Estimated by a model fitted to DFT

[ML-estimated r²SCAN+rVV10] HfN(100) on a HfC(100) substrate: work of separation (WoS) = 4.45 J/m²
[ML-estimated r²SCAN+rVV10] F-43m InP(110) on Fm-3m KI(110): work of separation (WoS) = 0.31 J/m²
[ML-estimated r²SCAN+rVV10] cubic TaN(100) on a Si(110) substrate (remark: this method failed a lab check: work of separation): work of separation (WoS) = 2.19 J/m²
[ML-estimated r²SCAN+rVV10] NdZn(100) on a tetragonal MoO2(100) substrate: work of separation (WoS) = 2.89 J/m²
[ML-estimated r²SCAN+rVV10] I4/mmm Pt2Si(101) on P4/mmm CuAu(001): work of separation (WoS) = 3.21 J/m²
[ML-estimated r²SCAN+rVV10] TaB2(0001) on an ilmenite-type CaSnO3(10-14) substrate (remark: this method failed a lab check: work of separation): work of separation (WoS) = 2.72 J/m²
[ML-estimated r²SCAN+rVV10] Nb4N5(100) on a Nb(110) substrate: work of separation (WoS) = 3.51 J/m²
[ML-estimated r²SCAN+rVV10] Ti(10-10) on a Cr3Si(100) substrate: work of separation (WoS) = 5.09 J/m²
[ML-estimated r²SCAN+rVV10] CsBr(100) on a NdSe2(100) substrate: work of separation (WoS) = 0.43 J/m²
[ML-estimated r²SCAN+rVV10] Mo(110)/CaSnO3(001) (remark: this method failed a lab check: a work of adhesion's change between two substrates): interfacial cleavage energy = 3.47 J/m²
[ML-estimated r²SCAN+rVV10] Ti6O(10-10) on an Ag(111) substrate: work of separation (WoS) = 2.63 J/m²
[ML-estimated r²SCAN+rVV10] Pm-3m YbHg(110) on Fd-3m LaNi2(110): work of separation (WoS) = 2.38 J/m²
[ML-estimated r²SCAN+rVV10] TbZn(100) on an AlB2-type YSi2(11-20) substrate: work of separation (WoS) = 2.43 J/m²
[ML-estimated r²SCAN+rVV10] MnIr(110) on a K3Sb(10-10) substrate (remark: this method failed a lab check: work of separation): work of separation (WoS) = 1.22 J/m²
[ML-estimated r²SCAN+rVV10] Ba2PCl(01-12) on a BaO(100) substrate: work of separation (WoS) = 0.45 J/m²
[ML-estimated r²SCAN+rVV10] MgH2(110) on an InAs(110) substrate: work of separation (WoS) = 0.77 J/m²
[ML-estimated r²SCAN+rVV10] LaOBr(001) on a CsAu(100) substrate: work of separation (WoS) = 0.38 J/m²
[ML-estimated r²SCAN+rVV10] CuPN2(110) on a MgI2(01-11) substrate: work of separation (WoS) = 0.51 J/m²
[ML-estimated r²SCAN+rVV10] Ir2P(110) on a Co2MnSi(110) substrate: work of separation (WoS) = 4.72 J/m²
[ML-estimated r²SCAN+rVV10] P4/mmm MnPt(110) on Fm-3m Na2S(111) (remark: this method failed a lab check: work of separation): work of separation (WoS) = 0.72 J/m²
[ML-estimated r²SCAN+rVV10] Pm-3m SrHg(110) on P-3m1 La2O3(01-11) (remark: this method failed a lab check: work of separation): work of separation (WoS) = 0.72 J/m²
[ML-estimated r²SCAN+rVV10] Mo(110)/Al2SiO5(001) (remark: this method failed a lab check: a work of adhesion's change between two substrates): interfacial cleavage energy = 1.47 J/m²
[ML-estimated r²SCAN+rVV10] Fd-3m NdMg2(111) on Pnma MoGe2(001): work of separation (WoS) = 2.81 J/m²
[ML-estimated r²SCAN+rVV10] Al(001)/Li2O(110) (remark: this method failed a lab check: a work of adhesion's change between two substrates): interfacial cleavage energy = 1.46 J/m²